Estimated by a model fitted to DFT

monoclinic HfO2 [P2_1/c, no. 14], O-vacancy-assisted migration of O-site N, monoclinic, 1+ charge state
functional: ML-HSE06 hybrid DFT
migration barrier: 2.32 eV